Q: What does ML-HSE give for the (11-1) surface of K3Fe2(PO4)3 (C2/c) (from the bulk band edges)?
A: The ionization energy is 7.07 eV.

Q: What does ML-r2SCAN and HSE06 give for KPd2F5 (Imma)?
A: The clamped-ion dielectric permittivity ε(∞) is 2.77.

Q: What does ML-r2SCAN+rVV10 with HSE06 band edges give for monolayer GaTe on Cr(100) (remark: this method failed a lab check)?
A: The Ec − EF at the interface is 1.05 eV.

Q: What does ML-r²SCAN give for Mo13 N20 V6 (P3̄1m)?
A: The predicted Eg is 0.00 eV.